At the ML-HSE06 with spin–orbit coupling level, Zn0.3125Hg0.6875Te/In0.5Al0.25Ga0.25Sb, coherently strained to (001)-oriented In0.8125Al0.1875Sb (remark: this method failed a lab check) shows a conduction band step from Hg0.6875Zn0.3125Te to In0.5Al0.25Ga0.25Sb of 0.4 eV.

At the ML-r2SCAN+rVV10 level, tetragonal TeO2(101) on a cubic Ag2O(110) substrate (remark: this method failed a lab check) shows an ideal work of separation (W_sep) of 0.8 J m⁻².

According to ML-r2SCAN+rVV10 with HSE06 band edges, P4/nmm LaOCl(001) on I4/mmm Ba2ZnN2(001) has a valence band step from Ba2ZnN2 to LaOCl of -4.7 eV.

According to ML-r2SCAN+rVV10, Al4SbAs3 [P-43m] has a me* of 0.22 m₀.

According to ML-r2SCAN+rVV10 with HSE06 band edges, cubic Au(111) on orthorhombic YScO3(001) (remark: this method failed a lab check) has an electron injection barrier of 4.0 eV.

According to ML-HSE06 with spin–orbit coupling, AlP0.125As0.875/GaP0.0625As0.9375, coherently strained to (001)-oriented In0.4375Al0.5625P (remark: this method failed a lab check) has a conduction band step from AlAs0.875P0.125 to GaAs0.9375P0.0625 of 0.0 eV.

According to ML-r2SCAN+rVV10 with HSE06 band edges, the C_As defect in Sr4As2O [#139] (remark: further charges may be stable) has an ε(0/−) − Ev of 1.1 eV.

At the ML-r2SCAN level, the (011) surface of Mg6Ga2Au3 [P21/c] shows a r²SCAN adsorption energy of F of -2.3 eV.

According to ML-r2SCAN, crystalline Ti3ZrN4 on amorphous HfSiO4 (remark: a learned potential made the glass) has a rigid work of separation of 1.1 J m⁻².

At the ML-r2SCAN+rVV10 level, Ba3GaAs [#12] shows a modulus of rigidity of 9 GPa.

According to ML-r2SCAN+rVV10, hexagonal Dy2O3 has a me* of 0.9 m₀.

At the ML-r2SCAN+rVV10 level, orthorhombic Ag2O3(010) on a hexagonal AlN(10-10) substrate, fit 2 (remark: this method failed a lab check) shows an ideal work of separation (W_sep) of 3.8 J m⁻².